# Estimates from a network trained on simulations for known or invented materials

ML-PBEsol run on BaHfZrOs3PdTi2 (space group Pmmn) finished: compression modulus = 80 GPa
ML-HSE06 + SOC run on AlAs/In0.125Al0.75Ga0.125As0.75Sb0.25 on a (001) GaAs substrate (remark: this method failed a lab check) finished: ΔE_v (AlAs relative to In0.125Al0.75Ga0.125As0.75Sb0.25) = -0.67 eV
ML-r2SCAN run on BaCaMgUO6 (space group #4) finished: m_h* = 3.6 m_e
ML-r²SCAN+U run on Sr6Fe4O13 (space group Cmmm) (remark: without LO-TO splitting) finished: highest optical phonon frequency at Γ = 669 1/cm